Formula & Theory & Remark & ΔE$_{form}$ [eV per atom] \\
\hline
amorphous Mg$_{0.58}$Si$_{0.42}$O$_{1.42}$ & ML-r²SCAN & a learned potential made the glass & -2.9 \\